Machine-learning estimates, not calculations

Within estimated HSE06, Sn substituting for Sr beside Al substituting for Ti in tetragonal SrTiO3 is found to have a Fermi-level-dependent binding energy at the host's own trapped hole's level of 0.07 eV.
Within estimated HSE06, a Cu atom at an interstitial site beside a La atom occupying a Hf site in polar orthorhombic HfO2 (Pca21) is found to have a pair binding energy for a Fermi level at mid-gap of 0.38 eV.
Within surrogate HSE06, an extra, interstitial Be atom beside a Sr_Ge substitution in α-Ge is found to have a binding energy (positive if they attract) (between neutral defects) of 1.79 eV.
C on the Al site next to Sb replacing an Al atom in α-Al2O3 was studied in estimated HSE06, where its binding energy in the neutral charge state equals 2.02 eV.
Within estimated HSE06, a Ba atom occupying a Si site paired with C in place of one Si atom in α-quartz SiO2 is found to have a binding energy with pair and constituents neutral of 2.09 eV.
The nearest-neighbour pair of one Te atom in place of a host O atom and one Ti atom in place of a host Zr atom in monoclinic ZrO2 (P21/c) was studied in surrogate HSE06, where its neutral-state association energy equals 0.98 eV.
Within ML-HSE06, Si at a C site paired with a C vacancy in 4H-SiC is found to have a charge-conserving binding energy for Si_C(0) + v_C(+1) → Si_C–v_C(+1) of 0.98 eV.
The C_N-Ga_B pair in BN (F-43m) was studied in estimated HSE06, where its binding energy (positive if they attract) (Fermi level at mid-gap) equals -0.31 eV.